Approximate values: calculated results with some random noise added.

For I41/amd TiO2(101) on P-6c2 BaTiSi3O9(11-20), the approximate r2SCAN+rVV10 with HSE06 band edges barrier height for holes going from the film to the substrate is about 1.1 eV.
Method: approximate DFT-r2SCAN; property: interfacial segregation energy relative to bulk Si0.5Ge0.5; structure: Pb substituting for Ge or Si at the interface between Si0.5Ge0.5 and the Ge(001) substrate (1.55×10¹⁴ per cm²) (remark: the alloy is an ordered stand-in); value: -0.07 eV.
The pairing energy for neutral pair from neutral constituents (positive means attraction) obtained with approximate DFT-HSE06 for Cl on O's site next to interstitial H in alpha-Al2O3 (R-3c) is 3.3 eV.
If you need the pairing energy for neutral pair from neutral constituents (positive means attraction) for a pair made of lanthanum on the hafnium site and fluorine on the oxygen site (LaHf–FO) in hafnium orthosilicate (I41/amd, tetragonal), approximate DFT-HSE06 gives 6.60 eV.
The approximate DFT-r2SCAN number for the three-dimensional diffusion barrier (upper limit) of molybdenum hopping between interstitial positions in tungsten(IV) selenide (P63/mmc, hexagonal, bulk 2H, doubly positive, unpaired electrons: 4) (remark: r2SCAN's barrier changed by -0.13 eV from the smaller supercell to the larger, so it may not be converged in the cell's size) is about 3.38 eV.
For a system consisting of the BN/MoTeS vdW heterojunction (remark: this method failed a lab check: barrier for holes), the approximate r2SCAN+rVV10 with HSE06 band edges barrier height for holes going from the bottom layer to the top layer is 0.5 eV.
Our approximate r2SCAN (Ansatz, unrelaxed) estimate of the ΔSBH for electrons for S in a void of the film (site 3, with 3 Ti, 1 Ge and 3 Si as neighbours) at a contact of amorphous Ti0.50(Si,Ge)0.50 on Si0.5Ge0.5, sample 10 is about -0.10 eV.
